Estimated by a model fitted to DFT

{"compound": "Ba(110) in contact with OsB2(110) (ruthenium diboride structure)", "method": "ML-r²SCAN+rVV10", "remark": "this method has passed no lab check, and failed one on pairs that react", "interfacial work of separation [J/m²]": 2.03}
{"compound": "P-31c Ti3O(0001) on Fm-3m PrN(100)", "method": "ML-r²SCAN+rVV10", "remark": "this method failed a lab check: work of separation", "interfacial work of separation [J/m²]": 2.7}
{"compound": "hexagonal NiAs(10-11)/MAX-phase Ti2GaN(0001) interface", "method": "ML-r²SCAN+rVV10", "interfacial work of separation [J/m²]": 4.51}
{"compound": "P63/mmc Ti2GaC(0001) on Pm-3m NbRh3(100)", "method": "ML-r²SCAN+rVV10", "interfacial work of separation [J/m²]": 5.7}
{"compound": "cubic BaMoO3(111)/body-centered cubic V(100) interface", "method": "ML-r²SCAN+rVV10", "interfacial work of separation [J/m²]": 3.29}
{"compound": "R-3c Al2O3(0001) on P-3m1 Li2CeP2(0001)", "method": "ML-r²SCAN+rVV10", "interfacial work of separation [J/m²]": 1.53}
{"compound": "Fm-3m Ir2P(111) on Pm-3m HfRu(100)", "method": "ML-r²SCAN+rVV10", "interfacial work of separation [J/m²]": 5.03}
{"compound": "tetragonal TaAs(103)/rhombohedral Bi3Se4(0001) interface", "method": "ML-r²SCAN+rVV10", "interfacial work of separation [J/m²]": 0.71}
{"compound": "cubic LuS(100)/orthorhombic InPO4(011) interface", "method": "ML-r²SCAN+rVV10", "remark": "this method failed a lab check: work of separation", "interfacial work of separation [J/m²]": 2.23}
{"compound": "hexagonal Hf(0001)/tetragonal LaCuOSe(100) interface", "method": "ML-r²SCAN+rVV10", "remark": "this method failed a lab check: work of separation", "interfacial work of separation [J/m²]": 2.29}
{"compound": "rhombohedral KLaS2(10-14)/orthorhombic GaO2H(100) interface", "method": "ML-r²SCAN+rVV10", "interfacial work of separation [J/m²]": 0.66}
{"compound": "monoclinic ZrO2(11-1)/tetragonal MgH2(101) interface", "method": "ML-r²SCAN+rVV10", "interfacial work of separation [J/m²]": 1.33}